Surrogate-model predictions

Calculations on Ag on Al's site next to a vacancy of O in theta-Al2O3 (C2/m) with surrogate HSE yield an E$_{bind}$ for Fermi level at the valence band maximum (positive means attraction) of 0.77 eV.
With ML-estimated HSE, we obtain for a Cu–N defect pair (Cu$_{\mathrm{i}}$–N$_{\mathrm{i}}$) in cubic boron nitride an E$_{bind}$ for Fermi level at the valence band maximum (positive means attraction) of -0.85 eV.
Calculations on As on O's site next to interstitial Fe in bixbyite In2O3 (Ia-3) with ML-predicted HSE (remark: shallow levels aren't counted) yield a trap level E$_{t}$ − E$_{v}$ (+7/+5) of 0.59 eV.
Calculations on a S–O defect pair (S$_{\mathrm{Si}}$–O$_{\mathrm{i}}$) in 4H-silicon carbide (P6$_{3}$mc, No. 186) with surrogate HSE yield an E$_{bind}$ for S$_{\mathrm{Si}}^{••}$ + O$_{\mathrm{i}}^{×}$ -> (S$_{\mathrm{Si}}$-O$_{\mathrm{i}}$)$^{••}$ (positive means attraction) of 0.56 eV.
With ML-predicted HSE, we obtain for a Nb–F defect pair (Nb$_{\mathrm{Si}}$–F$_{\mathrm{i}}$) in low quartz (silicon dioxide) an E$_{bind}$ for Fermi level in the middle of the gap (positive means attraction) of 2.06 eV.
Calculations on migration of the I interstitial in polar orthorhombic hafnia (charge state -1) with ML-predicted HSE yield a migration barrier of 1.18 eV.
With estimated r²SCAN, we obtain for migration of the Pd interstitial in diamond-cubic carbon (charge state +1) a migration barrier of 0.84 eV.
With ML-r²SCAN, we obtain for migration of the Bi interstitial in rutile titania (charge state +5) a migration barrier of 1.79 eV.
Calculations on a B–Sn defect pair (B$_{\mathrm{Mg}}$–Sn$_{\mathrm{Mg}}$) in rocksalt magnesia with estimated HSE yield an E$_{bind}$ for B$_{\mathrm{Mg}}$′ + Sn$_{\mathrm{Mg}}^{×}$ -> (B$_{\mathrm{Mg}}$-Sn$_{\mathrm{Mg}}$)′ (positive means attraction) of 1.89 eV.
With ML-estimated HSE, we obtain for an Y–Li defect pair (Y$_{\mathrm{Ga}}$–Li$_{\mathrm{i}}$) in zincblende gallium(III) arsenide an E$_{bind}$ for Y$_{\mathrm{Ga}}^{×}$ + Li$_{\mathrm{i}}^{•}$ -> (Y$_{\mathrm{Ga}}$-Li$_{\mathrm{i}}$)$^{•}$ (positive means attraction) of 0.1 eV.
Calculations on interstitial Cu next to interstitial H in wurtzite ZnO (P63mc) with ML-HSE yield an E$_{bind}$ for Cu$_{\mathrm{i}}^{••}$ + H$_{\mathrm{i}}^{•}$ -> (Cu$_{\mathrm{i}}$-H$_{\mathrm{i}}$)$^{•••}$ (positive means attraction) of -0.9 eV.
With ML-predicted HSE, we obtain for a K–C defect pair (K$_{\mathrm{Mo}}$–C$_{\mathrm{i}}$) in molybdenite (molybdenum disulphide) (P6$_{3}$/mmc, No. 194) (remark: shallow levels aren't counted) a trap level E$_{t}$ − E$_{v}$ (0/−1) of 0.41 eV.